Formula & Symmetry & Method & Result \\
\hline
Sn$_4$GaAg$_3$Sr$_2$ & P$\bar{4}$m2, tetragonal & ML-r2SCAN & Debye temperature 184 K \\
junction between Ge$_{1-x}$Sn$_x$ (x = 0.125) and MgSe, pseudomorphic on Ge$_{0.9}$Sn$_{0.1}$(001) & - & ML-HSE06+SOC & predicted second layer's gap 3.41 eV \\
AgBS$_2$ & I$\bar{4}$2d, tetragonal & ML-r2SCAN & hole polaron binding 26.2 meV \\
Fe$_4$WSiB$_2$ & I4/mcm, tetragonal & ML-r2SCAN & daylight through a 10 nm film 22.3 % \\
AlTe$_{12}$Pt$_4$Au & Cm, monoclinic & ML-r²SCAN+rVV10 & permittivity at 633 nm (ε2) 24.8 \\
Sn$_4$CuPt & P4/mmm, tetragonal & ML-r2SCAN & elastic constant (C11) 113 GPa \\
K2Na2MgNpSe5 & P-1 & ML-r²SCAN+rVV10 shifted to the HSE06 gap & onset of direct absorption at 10 per μm 2.89 eV \\
Fe2W3O12 & Pc & ML-r2SCAN & total infrared intensity 22027 km/mol \\